Estimates for ideal, clean interfaces

Compound; Functional; Remark; Result
P-3m1 Ni2In3(0001) on R-3 NiTiO3(0001); ML-estimated r²SCAN+rVV10; this method failed a lab check: work of separation; work per unit area to separate the interface into two free surfaces 1.26 J/m^2
trigonal Sc2C(0001)/rhombohedral Ga2O3(0001) stack; ML-estimated r²SCAN+rVV10; this method failed a lab check: work of separation; work per unit area to separate the interface into two free surfaces 2.8 J/m^2
P63/mmc CrSb(0001) on P4/nmm CuMnAs(100); ML-estimated r²SCAN+rVV10; -; work per unit area to separate the interface into two free surfaces 2.14 J/m^2
cubic V3Ge(100)/hexagonal PtSn(10-11) stack; ML-estimated r²SCAN+rVV10; -; work per unit area to separate the interface into two free surfaces 3.37 J/m^2
cubic HoTl(100)/rhombohedral BaTiF6(10-10) stack; ML-estimated r²SCAN+rVV10; this method failed a lab check: work of separation; work per unit area to separate the interface into two free surfaces 1.78 J/m^2
orthorhombic V2C(110)/hexagonal AlB2(10-11) stack; ML-estimated r²SCAN+rVV10; -; work per unit area to separate the interface into two free surfaces 4.44 J/m^2
hexagonal YCu5(10-10)/cubic Cu3NbS4(100) stack; ML-estimated r²SCAN+rVV10; this method failed a lab check: work of separation; work per unit area to separate the interface into two free surfaces 1.97 J/m^2
R-3m Bi2Se3(0001) on R-3m RbHoO2(0001); ML-estimated r²SCAN+rVV10; -; work per unit area to separate the interface into two free surfaces 0.34 J/m^2
orthorhombic Ag2SiO3(010)/rhombohedral Al2O3(01-12) stack; ML-estimated r²SCAN+rVV10; -; work per unit area to separate the interface into two free surfaces 1.21 J/m^2
L12 NbRh3(111)/hexagonal BeO(0001)A stack; ML-estimated r²SCAN+rVV10; this method failed a lab check: work of separation; work per unit area to separate the interface into two free surfaces 2.44 J/m^2
orthorhombic MoO3(100)/rhombohedral NaErS2(10-11) stack; ML-estimated r²SCAN+rVV10; -; work per unit area to separate the interface into two free surfaces 0.59 J/m^2
P-3m1 Ag2F(01-11) on F-43m AlAs(110); ML-estimated r²SCAN+rVV10; this method failed a lab check: work of separation; work per unit area to separate the interface into two free surfaces 1.5 J/m^2
orthorhombic Au2O3(010)/tetragonal Ba3SiO5(110) stack; ML-estimated r²SCAN+rVV10; -; work per unit area to separate the interface into two free surfaces 2.3 J/m^2
Fm-3m Al(100) on F-43m ZnTe(100); ML-estimated r²SCAN+rVV10; this method failed a lab check: work of separation; work per unit area to separate the interface into two free surfaces 0.68 J/m^2
Pm-3n Nb3Ge(111) on P-3m1 BaMg2P2(0001); ML-estimated r²SCAN+rVV10; this method failed a lab check: work of separation; work per unit area to separate the interface into two free surfaces 2.38 J/m^2
cubic VH2(111)/orthorhombic HfTe5(010) stack; ML-estimated r²SCAN+rVV10; -; work per unit area to separate the interface into two free surfaces 0.49 J/m^2
cubic Ir(111)/CsCl-type NdCd(111) stack; ML-estimated r²SCAN+rVV10; -; work per unit area to separate the interface into two free surfaces 3.82 J/m^2
I4/mcm W5Si3(101) on Pm-3m CsBr(110); ML-estimated r²SCAN+rVV10; this method failed a lab check: work of separation; work per unit area to separate the interface into two free surfaces 0.6 J/m^2
L12 VIr3(111)/thortveitite-type In2Si2O7(110) stack; ML-estimated r²SCAN+rVV10; this method failed a lab check: work of separation; work per unit area to separate the interface into two free surfaces 1.8 J/m^2
fcc Au(111)/rhombohedral NaHoS2(10-14) stack; ML-estimated r²SCAN+rVV10; this method failed a lab check: work of separation; work per unit area to separate the interface into two free surfaces 0.87 J/m^2
bcc Mo(111)/cubic CdTe(111)A stack; ML-estimated r²SCAN+rVV10; this method failed a lab check: work of separation; work per unit area to separate the interface into two free surfaces 2.15 J/m^2
trigonal TiSe2(0001)/hexagonal NbB2(0001) stack; ML-estimated r²SCAN+rVV10; -; work per unit area to separate the interface into two free surfaces 2.54 J/m^2
Ir(001) on NaCl(110) (rock salt structure); ML-estimated r²SCAN+rVV10; this method failed a lab check: a work of adhesion's change between two substrates; reversible work per unit area to separate the interface into two free surfaces 0.81 J/m^2
Fm-3m Au(100) on Im-3m Cs(110); ML-estimated r²SCAN+rVV10; -; work per unit area to separate the interface into two free surfaces 1.19 J/m^2